* orthorhombic Ti$_{4}$CuSi$_{7}$Al$_{4}$(111) surface (No. 71): ML-RPBE DFT-RPBE CO adsorption energy -1.04 eV
* 1L-α-In$_{2}$Se$_{3}$ (octahedral In down) on a NiSi$_{2}$ (111) electrode: ML-r2SCAN+rVV10 with HSE06 band edges (remark: this method failed a lab check) electron injection barrier -0.44 eV
* tetragonal Tl$_{5}$S$_{2}$Cl (No. 140): ML-r2SCAN+rVV10 effective mass of holes 0.34 m_0
* rhombohedral NaKPb$_{2}$Cl$_{6}$ (No. 146): ML-r2SCAN+rVV10 m$_{e}$* 1.24 m_0
* junction between β-Al$_{0.75}$Ga$_{1.25}$O$_{3}$ and β-Al$_{0.75}$In$_{0.5}$Ga$_{0.75}$O$_{3}$ on β-Al$_{0.25}$Ga$_{1.75}$O$_{3}$(001): an ML model of a dielectric-dependent hybrid + SOC (remark: this method failed a lab check) conduction band discontinuity ΔE$_{c}$ (positive if higher in β-Al$_{0.75}$In$_{0.5}$Ga$_{0.75}$O$_{3}$) -0.61 eV
* Zr3CoZn (P-4m2), (210) surface: ML-r²SCAN vacuum work function 3.74 eV
* Sr2MgWN4 (Pmmn): ML-r²SCAN bulk modulus 91 GPa
* monoclinic FeSeF$_{7}$ (No. 15): ML-r2SCAN+U and HSE06 static dielectric constant κ 8.6
* a-Mg$_{17}$Te$_{65}$Se$_{18}$ (at.%): an ML model of a learned potential ρ 5.16 g/cm^3
* Ag3BiSe3 (R3m), (31-42) surface: ML-r2SCAN+rVV10 surface formation energy 0.46 J m⁻²
* trigonal CaZnFe$_{2}$Co$_{2}$Si$_{2}$(11$\bar{2}$1) surface (No. 156): ML-r²SCAN vacuum work function 3.95 eV
* tetragonal Zr$_{5}$Zn$_{2}$Co (No. 140): ML-r²SCAN ΔH$_{f}$ -0.16 eV per atom
* hexagonal Y$_{6}$VSb$_{3}$Te$_{4}$S$_{2}$ (No. 187): ML-r²SCAN bulk modulus 62 GPa
* triclinic Zn$_{6}$TeSe$_{2}$S$_{3}$ (No. 2): ML-r²SCAN estimated VBM–CBM gap 1.92 eV
* AcCuP$_{2}$Se$_{6}$ (2L): ML-r2SCAN+rVV10 (remark: this method failed a lab check) interlayer separation energy 0.269 J m⁻²
* monoclinic ScIn$_{2}$W$_{2}$N$_{2}$(110) surface (No. 5): ML-GGA-PBEsol surface formation energy 1.42 J m⁻²
* In0.0625Ga0.9375As/In0.4375Al0.5625As0.375P0.625 on GaAs(110): ML-HSE06 + SOC (remark: this method failed a lab check) conduction band discontinuity ΔE$_{c}$ (positive if higher in In$_{0.4375}$Al$_{0.5625}$As$_{0.375}$P$_{0.625}$) 0.17 eV
* CaY2GaN (P4/mmm), (001) surface: ML-r²SCAN surface formation energy 1.17 J m⁻²
* orthorhombic Na$_{3}$AgO$_{2}$ (No. 72), N$_{\mathrm{O}}$: ML-HSE06 (remark: further charges may be stable) charge-state transition level (0/-1) referenced to the VBM 1.58 eV
* tetragonal Cd$_{2}$Ga$_{4}$GeSiP$_{8}$(102) surface (No. 111): ML-r²SCAN surface formation energy 0.84 J m⁻²
* monoclinic La$_{2}$Y$_{3}$N$_{4}$ (No. 12), neutral V$_{\mathrm{La}}$, lanthanum-rich environment: ML-r²SCAN formation enthalpy 2.75 eV
* rhombohedral BaSr$_{2}$NbAgS$_{2}$O$_{4}$ (No. 167), for T = 300 K: ML-r2SCAN+rVV10 isotope-pure lattice thermal conductivity (LTC) 1.38 W/(m·K)
* orthorhombic Sr$_{3}$Y$_{7}$Te$_{17}$Pb$_{2}$Au$_{3}$ (No. 58): ML-r2SCAN+rVV10 effective mass of holes 0.66 m_0
* tetragonal YNbSi (No. 139): ML-r²SCAN ΔH$_{f}$ -0.66 eV per atom